Surrogate-model predictions

* IrGe4(10-11) [P3121] on a Pt(100) [Fm-3m] substrate: ML-estimated r2SCAN+rVV10 interfacial work of separation 3.8 J m-2
* LaRu2(110) [Fd-3m] on a Ca3WO6(010) [P21/c] substrate: ML-estimated r2SCAN+rVV10 (remark: this method failed a lab check: work of separation) interfacial work of separation 2.2 J m-2
* Cr3Si(100) [Pm-3n] on a ScSi(111) [Cmcm] substrate: ML-estimated r2SCAN+rVV10 interfacial work of separation 3.4 J m-2
* F-43m ZnS(100) on Pm-3m TlCl(100): ML-estimated r2SCAN+rVV10 interfacial work of separation 0.4 J m-2
* NiAl(111) [Pm-3m] on a Lu2Sn2O7(110) [Fd-3m] substrate: ML-estimated r2SCAN+rVV10 (remark: this method failed a lab check: work of separation) interfacial work of separation 2.1 J m-2
* AgLaOS(001) [P4/nmm] on an Al5C3N(0001) [P63/mmc] substrate: ML-estimated r2SCAN+rVV10 interfacial work of separation 1.3 J m-2
* MoP(10-11) [P-6m2] on an YNiSb(110) [F-43m] substrate: ML-estimated r2SCAN+rVV10 (remark: this method failed a lab check: work of separation) interfacial work of separation 2.7 J m-2
* Pm-3m RuAl(110) on Pm-3m YbPd(110): ML-estimated r2SCAN+rVV10 interfacial work of separation 2.9 J m-2
* CoGe(110) [C2/m] on a TaO2(110) [P42/mnm] substrate: ML-estimated r2SCAN+rVV10 interfacial work of separation 1.7 J m-2
* I4/mmm TiAl3(001) on Fm-3m HoN(100): ML-estimated r2SCAN+rVV10 (remark: this method failed a lab check: work of separation) interfacial work of separation 2 J m-2
* ZrN(100) [Fm-3m] on a TaMoN(001) [P4/nmm] substrate: ML-estimated r2SCAN+rVV10 interfacial work of separation 1.6 J m-2
* Pbcn Rh2O3(001) on F-43m InP(110): ML-estimated r2SCAN+rVV10 interfacial work of separation 2 J m-2